Neural-network predictions for known or invented materials (not first-principles results).

We ran ML-r2SCAN+rVV10 on Bi2Te3 monolayer supported on Pd(111) and found that its work of separation without relaxation is 1.9 J m⁻².
When the (021) surface plane of FO3PSn [P21/c] is calculated with ML-r²SCAN, the surface energy per unit area is 0.3 J m⁻².